README: all listed values are machine-learned estimates of what the stated method would give and should not be cited as calculations or measurements. Some random noise has been added.

ML-estimated r2SCAN meta-GGA segregation energy (energy change on moving the dopant from inside the semiconductor to its most stable interface site) for the Li/Ge(110) interface with an interstitial zirconium atom (remark: an idealized interface): -2.3 eV.
For interstitial tungsten at the interface of SiGe(001) with an overlayer of Os (remark: an idealized interface), the ML-estimated r2SCAN meta-GGA best-site segregation energy (interface minus semiconductor interior) is -3.2 eV.
Going by ML-estimated HSE06 hybrid DFT, the E$_b$ for neutral pair from neutral constituents (positive means attraction) for the Pd$_{Si}$–Re$_{Si}$ center in Si should be 0.3 eV.
Entry for the Pt_i–Mo_i complex in diamond-cubic germanium (Fd-3m): ML-estimated HSE06 hybrid DFT pair binding energy for neutral pair from neutral constituents (positive means attraction) = 1.2 eV.
Next is an interface between Hf3Si2 (U3Si2 type) and Si(111) containing beryllium at a site normally held by Si (remark: an idealized interface), where ML-estimated r2SCAN meta-GGA puts the segregation energy at about -2.05 eV.
For YIr2 on Ge(110) with one silicon atom in place of a host Ge atom at the interface (remark: an idealized interface), the solute segregation energy (energy with the dopant at its preferred interface site less that with it in the semiconductor) expected from ML-estimated r2SCAN meta-GGA is -0.1 eV.
We report the ML-estimated HSE06 hybrid DFT binding energy of the complex (positive = bound) for neutral defects for the Cr-Mg pair (Cr_i–Mg_Ge) in Ge as about 1.70 eV.
The minimum segregation energy (interface minus semiconductor interior, at the most favourable site) obtained with ML-estimated r2SCAN meta-GGA for the Zn (hcp)/Si(110) interface with one zirconium atom in an interstitial position (remark: an idealized interface) is -2.1 eV.
Using ML-estimated HSE06 hybrid DFT, we find that the E_b (neutral pair from neutral constituents, positive = bound) for Br on Ge's site next to vanadium on Si's site in zinc-blende SiGe (F-43m, an ordered alloy) is 1.3 eV.
We consider La(001) on Hf-terminated SrHfO3(101) with fluorine at a coverage of 0.56 ML trapped beneath the film (remark: this method failed a lab check: a work of adhesion's change between two substrates), for which the ML-estimated r2SCAN+rVV10 work of separation after relaxation is 1.8 J m-2.
Within the ML-estimated HSE06 hybrid DFT approximation, the E_bind (positive means attraction) for neutral pair from neutral constituents for a silicon substitutional adjacent to a vanadium interstitial in α-Ge takes the value 0.7 eV.
For the In–vacancy complex (In$_\text{Zn}$–V$_\text{Zn}$) in zinc telluride, ML-estimated HSE06 hybrid DFT gives the binding energy (positive if they attract) (between neutral defects) as about 2.3 eV.
With exchange and correlation described by ML-estimated r2SCAN meta-GGA, the interfacial segregation energy for substitutional sulfur on the Si site at the interface of Er on SiGe(001) (remark: an idealized interface) is -5.4 eV.
We report the ML-estimated HSE06 hybrid DFT complex binding energy (neutral pair from neutral constituents, energy released on pairing) for the Si_N–As_B center in c-BN as 3.79 eV.
The ML-estimated r2SCAN meta-GGA bulk-to-interface segregation energy for one hydrogen atom in an interstitial position in the interfacial region of a-ScTaO4/Si(001) (remark: an idealized interface; a learned potential made the glass) is -0.6 eV.
Here the dopant segregation energy for an interface between Zn (hcp) and Ge(001) containing one iron atom in an interstitial position (remark: an idealized interface) is given by ML-estimated r2SCAN meta-GGA as about -2.20 eV.
For a system consisting of the Bi(0001)/Mo-terminated SrMoO3(001) boundary decorated with 1/2 ML of oxygen (remark: this method has passed no lab check, and failed one on pairs that react), the ML-estimated r2SCAN+rVV10 separation energy per unit area (after relaxation, impurity kept on the side that minimizes the energy) is 0.58 J m-2.
Estimated incremental interstitial binding energy for interstitial titanium bound to a vacancy whose nearest neighbours include one Bi in diamond cubic Si (Fd3̄m, cubic) (remark: all defects neutral) (ML-estimated HSE06 hybrid DFT): about 2.3 eV.
